Properties predicted by machine learning for real and hypothetical materials

Compound, Symmetry, Case, Functional, Remark, Result
ML PdS2 supported on Ta2Se, -, -, ML-r²SCAN+rVV10 with HSE06 band edges, this method failed a lab check, electron Schottky barrier 0.39 eV
RhAsS, Pmn2_1, at 300 K, ML-r2SCAN, -, phonon thermal conductivity of the isotopically pure crystal 37 W/m·K
YbMgNiH4, P2_13, -, ML-r2SCAN, without LO-TO splitting, highest Γ-point phonon frequency 1643 cm^-1
YHf2Zr4W2N6F4, P3, (01-14) surface, ML-r2SCAN, -, workfunction 3.01 eV
NaCaBN2, I-4m2, "v_{N}⁰, N-rich", ML-r2SCAN, -, formation enthalpy 3.94 eV
SiIn, R3m, -, ML-PBEsol, -, enthalpy of formation 0.15 eV atom⁻¹
melt-quenched amorphous InSnAlOx (In:Sn:Al = 48:44:8), -, -, ML-r2SCAN, a learned potential made the glass, static relative permittivity εr 15.1
"film of CuS2(100) [Pa-3] on InP(100) [F-43m], lattice match 2", -, -, ML-r²SCAN+rVV10, this method failed a lab check, interfacial work of separation 1.10 J m⁻²